compound	symmetry	theory	result
orthorhombic WO(AsO4)	P222_1, orthorhombic	ML-r2SCAN+U and HSE06	high-frequency dielectric constant 4.12
Ca3ScAlSb4	P1	ML-DFT-r2SCAN	high-frequency dielectric constant 11.4
orthorhombic Ba2PbO4	Pbam, orthorhombic	ML-DFT-r2SCAN	electronic part of the relative permittivity at the r²SCAN level 4.52
orthorhombic RbMgPO4	Pnma, orthorhombic	ML-DFT-r2SCAN	high-frequency dielectric constant 2.34
trigonal Li2CaGdFeO5	P3m1, trigonal	ML-r2SCAN+U and HSE06	high-frequency dielectric constant 3.66
cubic HgMg7S8	F-43m, cubic	ML-DFT-r2SCAN	electronic part of the relative permittivity at the r²SCAN level 4.26
Y2Si(PO4)2(P2O7)	P21212	ML-DFT-r2SCAN	high-frequency dielectric constant 2.54
rhombohedral MgZrTaInF12	R-3, rhombohedral	ML-DFT-HSE06	high-frequency dielectric constant 2.21
monoclinic K2MnAs2S6	P2_1/c, monoclinic	ML-r2SCAN+rVV10 and HSE06	high-frequency dielectric constant 4.61
orthorhombic Na2RhF5	Immm, orthorhombic	ML-DFT-HSE06	high-frequency dielectric constant 2.25
MgCd4Se5	R3m	ML-r2SCAN and r2SCAN+rVV10	high-frequency dielectric constant 5.90
orthorhombic LuYGaSbO7	Imma, orthorhombic	ML-HSE06, on the structure from r2SCAN	electronic contribution to the relative permittivity at the HSE06 level 3.82
tetragonal B2AlP3	I-4m2, tetragonal	ML-DFT-r2SCAN	electronic part of the relative permittivity at the r²SCAN level 9.1
orthorhombic La3CrTe3S3	Pnnm, orthorhombic	ML-r2SCAN and r2SCAN+rVV10	high-frequency dielectric constant 10.6
monoclinic K2MoO3S	C2/m, monoclinic	ML-DFT-r2SCAN	high-frequency dielectric constant 2.95
tetragonal LaFeO3	I4/mcm, tetragonal	ML-DFT-r2SCAN	high-frequency dielectric constant 6.07
orthorhombic C7H6CuN4	Cmcm, orthorhombic	ML-r2SCANh	high-frequency dielectric constant 2.91
tetragonal BiMnFeO6	P4_2nm, tetragonal	ML-DFT-HSE06	high-frequency dielectric constant 6.71
tetragonal BaSr2Hf2O7	I4/mmm, tetragonal	ML-DFT-r2SCAN	high-frequency dielectric constant 3.99
monoclinic ZnScAlS4	Pm, monoclinic	ML-r2SCAN and PBEsol+U	high-frequency dielectric constant 6.21
tetragonal SnF3	P4_2/mcm, tetragonal	ML-DFT-HSE06	high-frequency dielectric constant 2.55
trigonal LiBaVO4	P31c, trigonal	ML-DFT-HSE06	high-frequency dielectric constant 3.11
orthorhombic RaAl2S4	Cccm, orthorhombic	ML-r2SCAN+rVV10 and HSE06	high-frequency dielectric constant 4.05
tetragonal LiBaAs	P4/nmm, tetragonal	ML-DFT-HSE06	high-frequency dielectric constant 7.90
CaF2-type UN2	-	ML-DFT-r2SCAN	high-frequency dielectric constant 19.2
orthorhombic V8Sn3GeO24	Amm2, orthorhombic	ML-HSE06, on the structure from r2SCAN+U	high-frequency dielectric constant 5.32
orthorhombic In5Ge5Si5SbP4	Pmn2_1, orthorhombic	ML-DFT-r2SCAN	high-frequency dielectric constant 12.9
trigonal CsBiMo2O8	P-3, trigonal	ML-DFT-r2SCAN	electronic part of the relative permittivity at the r²SCAN level 3.22
rhombohedral K4Ba3SrTi4Ta4O24	R3m, rhombohedral	ML-DFT-r2SCAN	electronic part of the relative permittivity at the r²SCAN level 5.21
Ba2BeN2	C2/m	ML-DFT-r2SCAN	high-frequency dielectric constant 5.78
orthorhombic CaSm2O4	Pbam, orthorhombic	ML-DFT-r2SCAN	electronic part of the relative permittivity at the r²SCAN level 3.98
CsNaTcF6	P-31c	ML-DFT-HSE06	high-frequency dielectric constant 2.03